Machine-learning estimates, not calculations

{"compound": "film of ζ-Fe2N-type W2C(010) on tetragonal Mo2B(211)", "method": "ML-estimated r2SCAN+rVV10", "ideal work of separation [J/m2]": 5.3}
{"compound": "film of antifluorite Ir2P(111) on tetragonal Pt2Si(112)", "method": "ML-estimated r2SCAN+rVV10", "ideal work of separation [J/m2]": 3.2}